Surrogate-model predictions for real and hypothetical materials (not first-principles results):

ML-r2SCAN gives DyLuS2 (space group R-3m) (remark: 4f levels left out) an estimated band gap of 0.0 eV.
ML-r2SCAN gives Ag4ScTe4 (space group P-43m) (remark: without LO-TO splitting) a highest optical phonon frequency at Γ of 221 1/cm.
ML-r2SCAN predicts that Sr40Mg5Zn6As4 (space group Pm) has a ΔHf of -0.3 eV per atom.
ML-r2SCAN gives TbPd5Si (space group P4/mmm) a ΔHf of -0.8 eV per atom.
ML-r2SCAN predicts that the TiIr/ZnTe(110) metal-semiconductor junction has an interface energy of 0.9 J/m^2.
ML-r2SCAN gives amorphous Al0.51Si0.37La0.12O1.685 (remark: a learned potential made the glass) an E_form of -3.1 eV per atom.
ML-r2SCAN predicts that MnZn3(102) surface (space group P4/mmm) has an electron work function of 4.4 eV.
ML-r2SCAN predicts that CdGeS2 (space group R-3m) has an electronic part of the relative permittivity at the r²SCAN level of 13.
ML-r2SCAN+rVV10 with HSE06 band edges gives the CoAl(110)–Y2SiO5(001) interface an n-type SBH of 3.2 eV.
ML-r2SCAN gives Zn5Ni2Pt (space group I4/mmm) a bulk modulus of 154 GPa.
ML-r2SCAN gives dilute-limit Al incorporation in Ta (space group Im-3m) a dissolution energy from the elemental solute of -0.4 eV.
ML-r2SCAN gives the V3Si/AlN(10-10) metal-semiconductor junction an interface energy of 2.4 J/m^2.
ML-r2SCAN predicts that Cd4Se3S(190) surface (space group Pmn2_1) has a VBM depth below vacuum of 6.0 eV.
ML-r2SCAN+rVV10, without spin-orbit coupling, averaged at 300 K, over all directions gives NaBiTiO4 (space group P2_1/c) a mean hole effective mass mh* of 2.4 mₑ.
ML-r2SCAN+rVV10 gives La4AsSe3 (space group Pm-3m) a plasma frequency of 4.7 eV.
ML-r2SCAN+rVV10 predicts that AgCd8Zn7In16Sb32 (space group P-4) has a rigidity modulus of 17 GPa.